Estimated by a model fitted to DFT

Within ML-HSE06, Ba on Hf's site next to W on Hf's site in HfZrO4 (Pc) (an ordered alloy) is found to have an E_bind (neutral pair from neutral constituents, positive if bound) of 4.49 eV.

Within ML-HSE06, the Ga_Te–Mg_Zn pair in ZnTe is found to have an E_bind (Ga_Te^{-} + Mg_Zn^{0} -> (Ga_Te–Mg_Zn)^{-}, positive if bound) of 0.21 eV.

The Bi_Si–Si_C pair in 4H-SiC was studied in surrogate HSE06, where its E_bind (Bi_Si^{+} + Si_C^{+} -> (Bi_Si–Si_C)^{2+}, positive if bound) equals -0.06 eV.

The S_C–Ni_i pair in cubic C (No. 227) was studied in ML-HSE06, where its E_bind (neutral pair from neutral constituents, positive if bound) equals 2.37 eV.

Interstitial Co next to interstitial N in HfO2 (Pca21) was studied in ML-HSE06, where its E_bind (Co_i^{3-} + N_i^{-} -> (Co_i–N_i)^{4-}, positive if bound) equals 0.29 eV.

The Hf_W–N_Se pair in 2H-WSe2 (No. 194) was studied in ML-predicted HSE06, where its E_bind (Hf_W^{2-} + N_Se^{-} -> (Hf_W–N_Se)^{3-}, positive if bound) equals -0.65 eV.

The Na_Mo–P_Mo pair in 2H-MoS2 (No. 194) was studied in estimated HSE06, where its E_bind (Fermi energy at the conduction band edge, positive if bound) equals -0.32 eV.

Within ML-predicted HSE06, the B_Si–V_Si pair in alpha-quartz SiO2 (No. 154) is found to have an E_bind (Fermi energy at mid-gap, positive if bound) of 0.84 eV.

Within ML-estimated HSE06, the C_Ti–Cl_O pair in anatase (TiO2) is found to have an E_bind (C_Ti^{0} + Cl_O^{7+} -> (C_Ti–Cl_O)^{7+}, positive if bound) of 2.24 eV.

Within ML-HSE06, Br on Se's site next to Hf on Zn's site in zinc-blende ZnSe (F-43m) is found to have an E_bind (Fermi energy at mid-gap, positive if bound) of -0.87 eV.

Within estimated HSE06, Mg on Al's site next to interstitial Mn in wurtzite AlN (P63mc) is found to have an E_bind (Mg_Al^{-} + Mn_i^{+} -> (Mg_Al–Mn_i)^{0}, positive if bound) of 0.93 eV.

Within ML-HSE06, the C_Al–Cu_Al pair in corundum (Al2O3) is found to have an E_bind (neutral pair from neutral constituents, positive if bound) of 4.51 eV.